# Surrogate-model predictions for real and hypothetical materials (not calculations)

Calculations on Zr3Si2 on ZnTe(001) with ML-r2SCAN with HSE06 band edges (remark: this method failed a lab check) yield an electron barrier of 1.26 eV.